Surrogate-model predictions

α-quartz SiO2, potassium–oxygen complex (K_i–O_i) by ML-estimated HSE06 (remark: shallow levels aren't counted) -> transition level above valence band (+1/0) 2.78 eV
hexagonal La2O3, carbon–lithium complex (C_i–Li_i) by surrogate HSE06 (remark: shallow levels aren't counted) -> transition level above valence band (+1/-1) 3.41 eV
cubic Y2O3 [Ia-3, no. 206], germanium–sodium complex (Ge_Y–Na_Y) by ML-HSE06 (remark: shallow levels aren't counted) -> transition level above valence band (0/-1) 1.05 eV
β-Ga2O3 [C2/m], Te on O's site next to interstitial N by ML-predicted HSE06 (remark: shallow levels aren't counted) -> transition level above valence band (+3/+1) 1.51 eV